1. CuGa2SbS2 [I-4m2]: ML-HSE06 refr. index 3.03
2. dysprosium indate [P-1]: ML-r2SCAN characteristic Debye temperature Θ 382 K
3. amorphous Y55Zn32Ti13 oxide: ML-r2SCAN with HSE06's shift (remark: a learned potential made the glass; this method failed a lab check) refractive index at a wavelength of 633 nm 2.045
4. Cs2CaYbAs2 [P-4m2]: ML-r2SCAN+rVV10 shifted to the HSE06 gap optical birefringence at 589 nm 0.093
5. Cr2W3Mo4 [P-3m1]: ML-r2SCAN Young modulus 344 GPa
6. Al3Ga3W9N15O2 [R-3m]: ML-r2SCAN VLT (10 nm film) 53.4 %
7. Cs2CuHgF6 [I4/mmm]: ML-r2SCAN Js 0.011 T
8. Cs3Ce2AgSe6 [C2/m]: ML-r2SCAN hole density-of-states effective mass 5.4 m_0
9. Sr3Ca16Cu3Ag9Pt6 [P2]: ML-r2SCAN bulk modulus divided by modulus of rigidity 2.32
10. La12Mg3Co2Cu9Rh6 [P4/mmm]: ML-r2SCAN bulk resistivity × electron mean free path 27.8 ×10⁻¹⁶ Ω m²
11. aluminum arsenite [C2/c]: ML-r2SCAN characteristic Debye temperature Θ 566 K
12. AuPF4 [P2_1/c]: ML-r2SCAN+SOC spin-splitting strength α in the conduction band 0.0000 eV Å